These calculated values have been blurred a little, so none is exact

TiC, Ru on Ti moving with a neighbouring V_Ti, rock-salt by approximate r2SCAN (remark: The search reached its limit of time before it had tried every likely hop, so a lower path is likelier than usual; The C atoms round a vacancy of Ti can bond to each other in many ways, of which a search meets only some) → migration barrier (in all three dimensions) 5.17 eV
zinc-blende GaAs [F-43m], nearest-neighbour pair of a vacancy left by a missing Ga atom and Be at a site normally held by Ga by approximate HSE06 (remark: Be_Ga–v_Ga(0) can rearrange into a lower defect; the host may rearrange around Be_Ga–v_Ga(0); Be_Ga–v_Ga can rearrange into a lower defect; v_Ga can rearrange into a lower defect) → binding energy (positive if they attract) (between neutral defects) 0.15 eV
HfZrO4 [Pc], C occupying one O site directly beside La occupying one Zr site, an ordered alloy by approximate HSE06 → ε(+1/0) − E_V 3.19 eV
CuAu-I ordered InGaAs2 [P-4m2], one Zn atom in place of a host Ga atom immediately neighbouring a vacant As site, an ordered alloy by approximate HSE06 → binding energy when E_F lies at mid-gap 0.63 eV
bixbyite Sc2O3, F_O-Si_Sc complex by approximate HSE06 → neutral binding energy 1.49 eV
monoclinic HfO2 [P21/c], Al on the Hf site paired with Ta on the Hf site by approximate HSE06 → binding energy (positive if they attract) (Al_Hf(0) + Ta_Hf(+1) → Al_Hf–Ta_Hf(+1)) -0.06 eV
β-Ga2O3, interstitial O beside Hf replacing a Ga atom by approximate HSE06 → ε(+2/+1) − E_V 1 eV
wurtzite GaN, C on Ga's site next to O on N's site by approximate HSE06 → binding energy (positive if they attract) (Fermi level at the valence band's top) 0.22 eV
silicon, C-on-Si substitution and an interstitial Cr atom on neighbouring sites by approximate HSE06 → energy lowering upon pairing, C_Si(0) + Cr_i(+1) → C_Si–Cr_i(+1) -0.13 eV
hexagonal La2O3, Al on the La sublattice immediately neighbouring one Zr atom in place of a host La atom by approximate HSE06 (remark: the host may rearrange around Al_La–Zr_La(+2)) → binding energy associated with Al_La(+1) + Zr_La(+1) → Al_La–Zr_La(+2) 0.53 eV
anatase TiO2, nearest-neighbor pair of a magnesium atom occupying a titanium site and a Mg_Ti substitution by approximate HSE06 (remark: the host may rearrange around Mg_Ti–Mg_Ti(-1)) → pair binding energy (Mg_Ti(-1) + Mg_Ti(0) → Mg_Ti–Mg_Ti(-1)) 1.06 eV
tetragonal SrTiO3 [I4/mcm], V_O defect in the first coordination shell of Fe substituting for Ti by approximate HSE06 (remark: sensitive to the host's soft mode; the perfect host can distort, which the reference lacks) → binding energy associated with Fe_Ti(-2) + v_O(+2) → Fe_Ti–v_O(0) 0.47 eV